Surrogate-model predictions

surrogate r2SCAN+rVV10 gives CsCl(110) on top of InGaP2(112) [zincblende (110)] a work of interfacial separation of 0.4 J m⁻².

surrogate r2SCAN+rVV10 gives Ni3B(011) on top of β-W(100) a work of interfacial separation of 5.4 J m⁻².